Calculated results with some random noise added

InGaZnO4 [P2/m], Si on Ga's site next to interstitial O, an ordered alloy by approximate HSE06 => E_bind for Si_Ga^{1+} + O_i^{1+} -> (Si_Ga–O_i)^{2+} (positive means attraction) -0.24 eV
quartz (SiO2) [P3_221], (Na_i + S_O) complex by approximate HSE06 => E_bind for neutral pair from neutral constituents (positive means attraction) 0.85 eV
bixbyite In2O3 [Ia-3], C on O's site next to Hf on In's site by approximate HSE06 (remark: the host may rearrange around C_O–Hf_In(+5); C_O–Hf_In(+5) may not be converged; the host may rearrange around C_O(+4)) => E_bind for C_O^{4+} + Hf_In^{1+} -> (C_O–Hf_In)^{5+} (positive means attraction) -1.5 eV
Ge, (As_Ge + As_Ge) complex by approximate HSE06 => E_bind for As_Ge^{1+} + As_Ge^{1+} + 2 e⁻ -> (As_Ge–As_Ge)^{0} (positive means attraction) -0.13 eV
HfO2 [Pca21], Mg on Hf's site next to N on O's site by approximate HSE06 => E_bind for Mg_Hf^{1-} + N_O^{3+} -> (Mg_Hf–N_O)^{2+} (positive means attraction) 2.96 eV
zinc-blende CdTe [F-43m], In on Cd's site next to a vacancy of Cd by approximate HSE06 => E_bind for neutral pair from neutral constituents (positive means attraction) 1.61 eV
CuAu-type InGaAs2, (Vac_As + Sn_In) complex, an ordered alloy by approximate HSE06 => E_bind for Sn_In^{1+} + Vac_As^{1+} + 2 e⁻ -> (Sn_In–Vac_As)^{0} (positive means attraction) 0.36 eV
4H-SiC, (S_C + C_Si) complex by approximate HSE06 (remark: C_Si–S_C can rearrange into a lower defect) => E_bind for C_Si^{0} + S_C^{0} -> (C_Si–S_C)^{0} (positive means attraction) 1.99 eV
Si, (Ni_i + As_Si) complex by approximate HSE06 => E_bind for p-type limit, EF = Ev (positive means attraction) -0.22 eV
h-BN, (Vac_N + B_N) complex by approximate HSE06 (remark: B_N–v_N(-2) has rearranged away from the named sites) => E_bind for n-type limit, EF = Ec (positive means attraction) -0.03 eV
2H-WSe2 [P6_3/mmc], (Vac_Se + Re_W) complex by approximate HSE06 (remark: the donor level of Re_W is probably too deep) => E_bind for Re_W^{1+} + Vac_Se^{0} -> (Re_W–Vac_Se)^{1+} (positive means attraction) -0.35 eV
corundum (Al2O3), (Hf_Al + C_Al) complex by approximate HSE06 (remark: C_Al–Hf_Al(-4) can rearrange into a lower defect; C_Al–Hf_Al(-4) has rearranged away from the named sites; the host may rearrange around C_Al–Hf_Al(-4); C_Al–Hf_Al(-4) may not be converged; the host may rearrange around C_Al(-3)) => E_bind for C_Al^{3-} + Hf_Al^{1-} -> (C_Al–Hf_Al)^{4-} (positive means attraction) 4.45 eV